Estimated by a model fitted to DFT

| Formula | Method | Remark | Work of separation (WoS) [J/m2] |
|---|---|---|---|
| I4/mcm CuAl2(110) on R-3m B(10-11) | surrogate r2SCAN+rVV10 | this method failed a lab check: work of separation | 3.08 |
| fcc Co (110)/RbNdSe₂ (101̄1) | surrogate r2SCAN+rVV10 | this method failed a lab check: work of separation | 1.14 |